Rough figures, taken from calculations and perturbed at random

| formula | symmetry | system | method | remark | result |
|---|---|---|---|---|---|
| h-BN | - | carbon–boron complex (C_N–B_N) | approximate HSE06 | - | acceptor ionization energy (-1/0) 2.77 eV |
| hafnium oxide HfO2 | Pca21 | vacancy–silicon complex (V_Hf–Si_Hf) | approximate HSE06 | the host may rearrange around Si_Hf–v_Hf(-2); Si_Hf–v_Hf(-4) may not be converged | (-4/-2) transition level above the valence band 1.21 eV |
| zircon-type HfSiO4 | - | titanium–aluminum complex (Ti_Hf–Al_Si) | approximate HSE06 | - | E_b for Al_Si^• + Ti_Hf^× -> (Al_Si-Ti_Hf)^• (> 0 is attractive) -0.04 eV |
| periclase (MgO) | - | nitrogen on the oxygen site | approximate HSE06 | - | acceptor ionization energy (-1/0) 2.53 eV |
| wurtzite ZnO | P63mc | magnesium–lithium complex (Mg_Zn–Li_Zn) | approximate HSE06 | a level of Li_Zn(0) may be missing; Li_Zn probably holds its hole too weakly here | E_b for p-type limit, E_F = E_v (> 0 is attractive) 0.2 eV |
| low quartz (SiO2) | - | potassium–tin complex (K_i–Sn_Si) | approximate HSE06 | the host may rearrange around Sn_Si–K_i(0) | E_b for neutral pair from neutral constituents (> 0 is attractive) 2.71 eV |
| ordered Hf0.5Zr0.5O2 | Pc | hydrogen–yttrium complex (H_i–Y_Zr), chemically ordered alloy | approximate HSE06 | - | (-2/0) transition level above the valence band 3.86 eV |
| rutile SnO2 | P42/mnm | Ga on Sn's site next to N on O's site | approximate HSE06 | - | E_b for n-type limit, E_F = E_c (> 0 is attractive) -0.39 eV |